# Values estimated by a neural network for real and hypothetical materials

ML-DFT-r2SCAN run on Au7Ge [Fm-3m], Ge and Au on each other's sites, charge: 0 finished: antisite pair formation energy (nearby sites) = 0.16 eV
ML-r²SCAN+rVV10 run on amorphous 48.3SnO2-36.8SiO2-14.9In2O3 (mol%) (remark: a learned potential made the glass) finished: ΔE_f = -2.12 eV per atom
ML-r²SCAN+rVV10 with HSE06 band edges run on PuBr3-type DyCl3(001)/rhombohedral LiRhO2(10-14) heterojunction (remark: 4f levels left out) finished: ΔE_v (DyCl3 relative to LiRhO2) = -2.69 eV
ML-DFT-HSE06 run on Ca2P2S6 (011) surface [P21/c, No. 14], from the bulk band edges finished: ionization energy = 6.61 eV
ML-DFT-HSE06 run on ordered Hf0.5Ti0.5O2 [P-1, No. 2], fluorine incorporated on the oxygen sublattice (remark: further charges may be stable) finished: transition level ε(0/+) measured from the VBM = 3.87 eV
ML-DFT-r2SCAN run on Ti4Cu3Zn2 [C2/m, No. 12], neutral copper vacancy, Cu-rich finished: ΔE_f = 1.48 eV
ML-r²SCAN+U run on Li2MoI4 [Cmmm, No. 65] finished: predicted bandgap = 2.62 eV
ML-DFT-r2SCAN run on Fe69Co8Y8Mo15 metallic glass (remark: a learned potential made the glass) finished: ΔE_f = 0.20 eV per atom
ML-DFT-r2SCAN run on Sc12Co5Bi [Immm, No. 71] finished: heat of formation = -0.26 eV per atom
ML-r²SCAN+rVV10 run on WSi2(110)–monolayer GeS interface finished: unrelaxed work of separation W_sep = 1.59 J/m^2
ML-DFT-r2SCAN run on crystalline V3Sc on amorphous Al2O3 with 2 O/nm² between them (remark: a learned potential made the glass; this method failed a lab check) finished: gate electrode EWF = 3.43 eV
ML-DFT-r2SCAN run on W [Pm-3n, No. 223], dilute solid solution of zinc finished: solution energy relative to the elemental solute = 0.99 eV
ML-r²SCANh run on BeAl4S7 [C2, No. 5] finished: predicted bandgap = 3.98 eV
ML-DFT-r2SCAN run on Ni83Sr17 metallic glass (remark: a learned potential made the glass; the modulus is about 15% above a fully relaxed glass's) finished: modulus of elasticity in tension = 70 GPa
ML-r²SCAN+rVV10 run on tetragonal ZrO2(100) on top of rhombohedral TlSbTe2(10-11) (remark: this method failed a lab check) finished: work of separation = 0.58 J/m^2
ML-r²SCAN+U+rVV10 run on CoOH6 (001) surface [Cm, No. 8] finished: surface energy σ = 0.25 J/m^2
ML-r²SCAN+rVV10 run on amorphous Se65Ni28Ta7 oxide (remark: a learned potential made the glass) finished: gravimetric density = 4.60 g/cm³
ML-r²SCAN+rVV10 with HSE06 band edges run on hexagonal Ta2GaC(0001)/cubic PbSe(100) (remark: this method failed a lab check) finished: n-type SBH = 0.00 eV
ML-DFT-r2SCAN run on amorphous Ge51Sr41Ta8 oxynitride with 18% N (remark: a learned potential made the glass) finished: formation energy E_f = -2.32 eV per atom
ML-r²SCAN+rVV10 run on Nb(110) on TaN(10−11) (ε-TaN structure) (remark: this method failed a lab check) finished: work of separation = 4.03 J/m^2
ML-BEEF-vdW, on RPBE's structures run on SmCuGe (10-12) surface [P63mc, No. 186] finished: E_ads(Cl) from BEEF-vdW = -2.78 eV
ML-HSE06 + SOC run on GaAs/Cd0.0625Mg0.9375S0.9375Te0.0625 heterostructure, coherently strained to (001)-oriented GaAs (remark: this method failed a lab check) finished: ΔE_v (GaAs relative to Cd0.0625Mg0.9375S0.9375Te0.0625) = 1.77 eV
ML-DFT-r2SCAN run on AgMo2SbO8 (101) surface [I-4, No. 82] finished: ionization energy = 6.54 eV
ML-DFT-r2SCAN run on Mg3BeTe4 [I-42m, No. 121] finished: direction-averaged phonon thermal conductivity of the isotopically pure crystal at 300 K from the Boltzmann transport equation with r2SCAN = 13.7 W m-1 K-1